ML estimates (not first-principles results).

Compound, Symmetry, Theory, CBM effective mass [mₑ]
PrAl3Br12, P3121, ML-r²SCAN+rVV10, 14.6